Provenance: each value below was estimated by a machine-learned model emulating the named method, and none was calculated or measured. Some random noise has been added.

The binding energy (positive if they attract) (between neutral defects) that ML-predicted HSE06 assigns to a nearest-neighbor Mn<sub>Ge</sub>–As<sub>Si</sub> pair in zinc-blende Si<sub>0.5</sub>Ge<sub>0.5</sub> (atomically ordered alloy) is about 1.7 eV.
The short answer is that the ML-predicted r2SCAN relaxed film-substrate work of separation for TiN(001) on OsO<sub>2</sub>(110) with 7.5e14 atoms/cm² of O where the two meet (remark: not checked against measurements) is 1.92 J m-2.
Within ML-predicted r2SCAN+rVV10, the work of separation after relaxation for the interface between Au(001) and MgO(001) containing 8.8e14 Cl atoms per square centimetre (remark: this method failed a lab check: a work of adhesion's change between two substrates) comes to 1.0 J m-2.
Method: ML-predicted HSE06; property: pairing energy (isolated defects minus complex) for neutral defects; structure: substitutional Al on the Zn site next to O in an interstitial position in ZnSe; value: 2.63 eV.
Next is the Mn–Hf complex (Mn_i–Hf_Si) in zircon-type ZrSiO4, where ML-predicted HSE06 puts the pair binding energy (neutral defects, positive means attraction) at about 0.67 eV.
The short answer is that the ML-predicted HSE06 association energy for neutral defects (isolated defects minus complex) for the Ta–O complex ($\mathrm{Ta_{i}}$–$\mathrm{O_{Si}}$) in zinc-blende SiGe (alloy with ordered site occupancy) is 2.9 eV.
The ML-predicted r2SCAN bulk-to-interface transfer energy (dopant energy at the best interface site minus that in the semiconductor) for NiGa (CsCl type) on Ge(001) with one Pd atom in an interstitial position at the interface (remark: an idealized interface) is -1.1 eV.
What does ML-predicted HSE06 give for the binding energy (positive if they attract) (between neutral defects) of Mo on Si's site next to S on Si's site in diamond cubic Si (Fd-3m)? about 2.1 eV.
System: the complex formed by a F atom occupying an O lattice site and a Si atom occupying an O lattice site in cuprite dicopper oxide; functional: ML-predicted HSE06; pairing energy (neutral pair from neutral constituents, positive = bound): 1.7 eV.
Based on ML-predicted r2SCAN+rVV10, the relaxed work of separation (cost per unit area of detaching the film, with the impurity on the more favourable face) for Sn(100)/rock salt-structured TaN(001) with 8.3e14 Cr atoms per square centimetre between film and substrate (remark: this method has passed no lab check, and failed one on pairs that react) is estimated at 4.1 J m-2.
Next is substitutional Al on the Si site placed at the BaSi-on-Si(001) interface (remark: an idealized interface), where ML-predicted r2SCAN puts the interfacial segregation energy (energy at the preferred interface site, taking the semiconductor interior as zero) at -0.9 eV.
Property: binding energy of the complex (neutral defects, > 0 is attractive); system: a complex of ruthenium at an interstitial site and a germanium vacancy (Ruᵢ–V_{Ge}) in germanium; ML-predicted HSE06 value: about 3.3 eV.
If you need the pairing energy (neutral pair from neutral constituents, energy released on pairing) for Y_Si–V_Si in 3C-carborundum (F-43m), ML-predicted HSE06 gives 3.05 eV.
